ML-r2SCAN predicts that the (010) facet of LuHf$_{2}$NbO$_{8}$ in No. 5 has a surface energy per unit area of 1.22 J/m2.
ML-r2SCAN gives the (13$\bar{1}$) facet of Ca$_{8}$Fe$_{2}$Ni$_{5}$B$_{12}$C$_{10}$ in No. 12 a surface energy per unit area of 1.46 J/m2.